Surrogate-model predictions for known or invented materials

| Compound | Space group | Method | Hole effective mass along [001] [m_0] |
|---|---|---|---|
| AgI₄Rh | Cmmm, #65 | ML-r2SCAN | 1.03 |